At the ML-r2SCAN meta-GGA level, the CdMg/alumina interface (remark: a learned potential made the glass; this method failed a lab check) shows an effective work function of 3.41 eV.
According to ML-r²SCAN+rVV10, the CuZn(110)–anatase-structured titanium dioxide (001) interface (remark: this method failed a lab check) has a work of separation of 0.90 J/m².
At the ML-r2SCAN meta-GGA level, the (10-11) surface of Ti5Sn3O in P63/mcm shows a surface energy of 1.41 J/m².
At the ML-r²SCAN+rVV10 level, C$_{14}$H$_{16}$MnN$_{2}$O$_{6}$ in P2$_{1}$/c, no. 14 shows a mean electron effective mass of 6.5 electron masses.
At the ML-r2SCAN meta-GGA level, Fe-Nb-Y glass (10 at.% Nb and 7 at.% Y, balance Fe) (remark: a learned potential made the glass; the modulus is about 15% above a fully relaxed glass's) shows a Young's modulus of 120 GPa.
According to ML-r²SCAN+rVV10 with HSE06 band edges, a nickel dopant on an antimony site in ScSbSe$_{3}$ in R3m, no. 160 (remark: further charges may be stable) has a transition level above valence band (0/-1) of 0.09 eV.
At the ML-r2SCAN meta-GGA level, Hf$_{3}$Os$_{2}$C(221) in P4$_{1}$32, no. 213 shows a surface energy of 2.53 J/m².
At the ML-r2SCAN meta-GGA level, Ba2Na2ScTaS7 in R-3m shows a formation energy of -1.82 eV per atom.
At the ML-r2SCAN meta-GGA level, SrCaMn24 in C2 shows a shear modulus of 47.0 GPa.
At the ML-HSE06 hybrid DFT level, CuHg$_{2}$GaS$_{4}$(210) in I$\bar{4}$, no. 82 (from the bulk band edges) shows an ionization potential of 5.93 eV.
At the ML-r²SCAN+rVV10 level, a stack of two H monolayers (remark: this method failed a lab check) shows a work of separation of 0.318 J/m².
According to ML-r2SCAN meta-GGA, Cd3Al2O5Cl2 in I4/mmm has an electronic permittivity of 3.71.